# Neural-network predictions for known or invented materials (not simulated directly)

When a-Si0.83Ta0.17O1.759N0.217 is calculated with ML-DFT (r2SCAN) (remark: a learned potential made the glass), the estimated band gap E_g including band-tail states is 2.93 eV.
We ran ML-r2SCAN+D3 on amorphous As49Ga7Se37Te7 (remark: a learned potential made the glass) and found that its estimated E_g (without band tails) is 1.43 eV.